Within ML-r2SCAN, AuMgAs [C2] is found to have a vib. free energy (50 K) of 26.8 meV/atom. CrP₂S₆ [R3] was studied in ML-r2SCAN+rVV10, where its vib. free energy (50 K) equals 49.2 meV/atom. Within ML-r2SCAN, SnSrCa [Pnma] is found to have a vib. free energy (50 K) of 19.4 meV/atom. Within ML-r2SCAN+rVV10, SnCd₃Zn₂Cs₂Se₈ [P1̄] is found to have a vib. free energy (50 K) of 20.0 meV/atom. In₂ZnSr [Cmcm] was studied in ML-r2SCAN, where its vib. free energy (50 K) equals 17.2 meV/atom. Within ML-r2SCAN, SnAg₂HgS₄ [I222] is found to have a vib. free energy (50 K) of 27.0 meV/atom. Within ML-r2SCAN+rVV10, ZnLaPSe [R3̄m] is found to have a vib. free energy (50 K) of 28.0 meV/atom. Ba₈SbP₄ [F4̄3m] was studied in ML-r2SCAN, where its vib. free energy (50 K) equals 17.6 meV/atom. SrRh₂As₄O₁₄ [P1̄] was studied in ML-r2SCAN, where its vib. free energy (50 K) equals 76.2 meV/atom. Be(H2PO2)2 [P41212] was studied in ML-r2SCAN+rVV10, where its vib. free energy (50 K) equals 161.0 meV/atom. Within ML-r2SCAN, BaH₂SO₂F₄ [Pmn2₁] is found to have a vib. free energy (50 K) of 109.8 meV/atom. Ca3Sn2GeO9 [Imma] was studied in ML-r2SCAN, where its vib. free energy (50 K) equals 64.7 meV/atom. Within ML-r2SCAN, AlZnPS [R3m] is found to have a vib. free energy (50 K) of 48.6 meV/atom. Within ML-r2SCAN+U, Li3VMo4O10 [P2] is found to have a vib. free energy (50 K) of 68.3 meV/atom. Fe2ThSn [Fm-3m] was studied in ML-r2SCAN, where its vib. free energy (50 K) equals 21.8 meV/atom. Within ML-r2SCAN, SnRb₄Si₂O₇ [P1̄] is found to have a vib. free energy (50 K) of 61.6 meV/atom. Within ML-r2SCAN, SrN2Ge2O8 [P21/c] is found to have a vib. free energy (50 K) of 88.5 meV/atom. Sr₅SiGeP₈ [C2] was studied in ML-r2SCAN, where its vib. free energy (50 K) equals 37.3 meV/atom. Within ML-r2SCAN, AsPaO₅ [C2/c] is found to have a vib. free energy (50 K) of 70.1 meV/atom. Within ML-r2SCAN+rVV10, PdSb2F12 [P-1] is found to have a vib. free energy (50 K) of 56.3 meV/atom. Within ML-r2SCAN+rVV10, Ba₃Ge₂Si₂Te [I4̄2m] is found to have a vib. free energy (50 K) of 24.0 meV/atom. Within ML-r2SCAN, PrVO4 [Pnc2] is found to have a vib. free energy (50 K) of 69.0 meV/atom. Within ML-r2SCAN, TiBi₂O₅ [I4/mmm] is found to have a vib. free energy (50 K) of 53.8 meV/atom. Within ML-r2SCAN, CsIO3 [R3c] is found to have a vib. free energy (50 K) of 48.9 meV/atom.